These calculated values have been blurred a little, so none is exact

| Crystal | Case | Theory | Migration energy (in all three dimensions) [eV] |
|---|---|---|---|
| In2O3 | Y on the In site paired with a In vacancy in the -3 charge state, bixbyite | approximate r2SCAN | 2.47 |